A fitted model's guesses for real and hypothetical materials (not first-principles results).

Within an ML model of a learned potential, a-Si0.67Sc0.33O1.38N0.303 is found to have a density of 2.83 g/cm³.
an IrMo gate on a-SiO2 was studied in ML-r2SCAN (remark: a learned potential made the glass), where its unrelaxed work of separation equals 1.39 J/m².
Y/Sb site exchange in YSbO4 (space group No. 15) (charge: 0) was studied in ML-r2SCAN, where its energy to exchange two nearby atoms equals 2.43 eV.
amorphous 47.3WO3·21.2Ta2O5·31.5TiO2 was studied in ML-r2SCAN+rVV10 (remark: a learned potential made the glass), where its formation energy equals -2.73 eV/atom.